This document contains no calculations or measurements, only machine-learned estimates of what each named method would give. Some random noise has been added.

What does ML-estimated HSE give for the binding energy (positive if they attract) (between neutral defects) of substitutional Al adjacent to substitutional Mo (AlSi–MoSi) in elemental silicon? 0.18 eV.
Here the E_bind (neutral pair from neutral constituents, isolated defects minus complex) for Cr on Ge's site next to Ni on Ge's site in zinc-blende SiGe (F-43m, an ordered alloy) is given by ML-estimated HSE as 0.48 eV.
ML-estimated r2SCAN+rVV10 predicts the interfacial work of separation (both surfaces relaxed, impurity retained by the one that binds it more strongly) for the interface between Ti(0001) and CaF2(111) containing N at an areal density of 12.4 nm^-2 (remark: this method failed a lab check: a work of adhesion's change between two substrates) to be about 0.6 J/m^2.
Our ML-estimated r²SCAN estimate of the relaxed separation work for a layer of Rh(111) on a substrate of O-terminated PdCoO2(0001) with S at a dose of 1.0e15 cm^-2 sandwiched between them (remark: not checked against measurements) is 0.0 J/m^2.
ML-estimated HSE | the (Ta_{i} + Zr_{i}) complex in α-Ge | pairing energy for neutral defects (positive means attraction) | 1.7 eV
Based on ML-estimated HSE, the E_bind for neutral defects (positive if bound) for Mg on Si's site next to interstitial Cr in diamond cubic Si (Fd-3m) is estimated at 2.2 eV.
For the Ir(001)/LiF(110) boundary decorated with H at 1/4 monolayer coverage (remark: this method failed a lab check: a work of adhesion's change between two substrates), we find the ML-estimated r2SCAN+rVV10 work of separation after relaxation to be about 0.6 J/m^2.
If you need the relaxed work of separation for a layer of Mo(110) on a substrate of ScB2(10-11) with 7.2e14 O atoms per square centimetre sandwiched between them (remark: not checked against measurements), ML-estimated r²SCAN gives 1.8 J/m^2.
ML-estimated HSE Eb (neutral defects, isolated defects minus complex) for the Se–Sn complex (Se_Si–Sn_Si) in Si-I: about 0.77 eV.
For an interstitial Li atom at the Ge(110) face beneath a layer of Re (hcp) (remark: an idealized interface), we find the ML-estimated r²SCAN interface segregation energy (referenced to the dopant inside the semiconductor, negative if the best interface site attracts it) to be -0.7 eV.
In ML-estimated HSE, the binding energy Eb for neutral defects (positive = bound) associated with the complex formed by a Fe-for-Si substitution and a Sr-for-Si substitution in zinc-blende Si0.5Ge0.5 (F-43m, ordered arrangement of the alloy atoms) is 0.9 eV.
If you need the interfacial work of separation for the Cu(111)/V2O5(001) junction incorporating 9.8 atoms of Al per square nanometre (remark: not checked against measurements), ML-estimated r²SCAN gives 1.8 J/m^2.
When the Ag(001)/tetragonal zirconia-type ZrO2(001) boundary decorated with 7.7 atoms/nm² of F (remark: this method failed a lab check: a work of adhesion's change between two substrates) is treated with ML-estimated r2SCAN+rVV10, the relaxed work of adhesion is about 1.47 J/m^2.
Estimated pair binding energy for neutral defects (positive means attraction) for an interstitial Ta atom neighboring an interstitial Cu atom (Ta_{i}–Cu_{i}) in h-BN (P63/mmc, no. 194) (ML-estimated HSE): 1.6 eV.
Density functional theory with ML-estimated r²SCAN puts the interfacial segregation energy for one Ge atom in place of a host Si atom where HfGe meets Si(111) (remark: an idealized interface) at 0.23 eV.
The ML-estimated r²SCAN prediction for the energy of segregation (dopant at the optimal interface site minus dopant in the semiconductor) of the NiSi2/Ge(110) heterointerface hosting the B-on-Ge substitution (remark: an idealized interface) is -0.5 eV.
